Estimated by a model fitted to DFT

We ran estimated DFT-r2SCAN on diffusion of interstitial tungsten in HfO2 (P2_1/c) (monoclinic, q = +6) and found that its migration barrier is 2.45 eV. When a complex of antimony substituting for titanium and tin substituting for titanium in rutile TiO2 (P4_2/mnm) is calculated with ML-estimated DFT-HSE06 (remark: shallow levels aren't counted), the donor level (+1/0) above E_v is 3.09 eV. When a complex of germanium substituting for aluminum and lithium at an interstitial site in sapphire (Al2O3) is calculated with estimated DFT-HSE06 (remark: shallow levels aren't counted), the transition level (+2/0) above E_v is 4.98 eV. When a complex of gallium substituting for hafnium and tantalum substituting for zirconium in ordered Hf0.5Zr0.5O2 (Pc) (compositionally ordered alloy) is calculated with ML-predicted DFT-HSE06, the binding energy ((Ga(Hf)–Ta(Zr))⁻³ from Ga(Hf)⁻¹ + Ta(Zr)⁻², isolated defects minus complex) is 0.14 eV. We ran ML-DFT-HSE06 on a complex of carbon substituting for phosphorus and lithium substituting for indium in InP and found that its binding energy ((C(P)–Li(In))⁺³ from C(P)⁻¹ + Li(In)⁰ + 4 h⁺, isolated defects minus complex) is 0.95 eV. When a complex of calcium substituting for gallium and cadmium substituting for gallium in beta-Ga2O3 is calculated with estimated DFT-HSE06, the binding energy ((Ca(Ga)–Cd(Ga))⁻² from Ca(Ga)⁻¹ + Cd(Ga)⁻¹, isolated defects minus complex) is -0.44 eV. We ran ML-estimated DFT-r2SCAN on diffusion of interstitial tungsten in SiC (F-43m) (3C, q = 0) and found that its migration barrier is 2.21 eV. We ran ML-predicted DFT-HSE06 on a complex of fluorine substituting for oxygen and a native oxygen interstitial in baddeleyite (ZrO2) and found that its binding energy (Fermi level at the host's own trapped hole's level, isolated defects minus complex) is -0.98 eV.